Calculated results with some random noise added

Compound  Symmetry  System  Functional  Remark  Result
m-HfO2  -  defect pair of lutetium at the hafnium position and nitrogen at the oxygen position  approximate HSE  the host may rearrange around Lu_Hf–N_O(+2); the host may rearrange around N_O(+3)  complex binding energy (Lu(Hf)[-1] + N(O)[+3] ⇌ (Lu(Hf)-N(O))[+2], > 0 is attractive) 0.79 eV
hexagonal GaN  -  defect pair of calcium at the gallium position and lithium at the gallium position  approximate HSE  the host may rearrange around Ca_Ga–Li_Ga(+1)  complex binding energy (Ca(Ga)[0] + Li(Ga)[+1] ⇌ (Ca(Ga)-Li(Ga))[+1], > 0 is attractive) 1.39 eV
3C-SiC  F-43m  defect pair of oxygen at the carbon position and a vacancy on the silicon sublattice  approximate HSE  v_Si can rearrange into a lower defect  complex binding energy (O(C)[+2] + V(Si)[-1] ⇌ (O(C)-V(Si))[+1], > 0 is attractive) 3.51 eV